Machine-learning estimates, not calculations

[estimated r2SCAN+rVV10] YCo₅(112̄1)/Ti(101̄0): work of separation = 4.61 J/m2
[estimated r2SCAN+rVV10] Si₂N₂O(010)/B(101̄1): work of separation = 4.07 J/m2
[estimated r2SCAN+rVV10] NiAl(110)/SrZn₂As₂(101̄1) (remark: this method failed a lab check: work of separation): work of separation = 1.06 J/m2
[estimated r2SCAN+rVV10] La(111) in contact with HfSi₂(101) (remark: this method has passed no lab check, and failed one on pairs that react): work of separation = 2.7 J/m2
[estimated r2SCAN+rVV10] LiF(100)/Ba₂HfS₄(101): work of separation = 0.32 J/m2
[estimated r2SCAN+rVV10] Ni(100)/IrGe₄(101̄0): work of separation = 3.64 J/m2
[estimated r2SCAN+rVV10] HoS(100)/WS₂(0001) (remark: this method failed a lab check: work of separation): work of separation = 0.8 J/m2
[estimated r2SCAN+rVV10] Ti₃InN(100)/Cs₂O(101̄4) (remark: this method failed a lab check: work of separation): work of separation = 1.51 J/m2
[estimated r2SCAN+rVV10] TiSi(001)/BiI₃(0001) (remark: this method failed a lab check: work of separation): work of separation = 0.72 J/m2
[estimated r2SCAN+rVV10] Cr₃C(001)/Ba₂SnO₄(001) (remark: this method failed a lab check: work of separation): work of separation = 1.62 J/m2
[estimated r2SCAN+rVV10] Im-3m Na(110) on P212121 KAs(001) (remark: this method failed a lab check: work of separation): work of separation = 0.27 J/m2
[estimated r2SCAN+rVV10] Ti(101̄1)/FeSn(202̄1): work of separation = 3.49 J/m2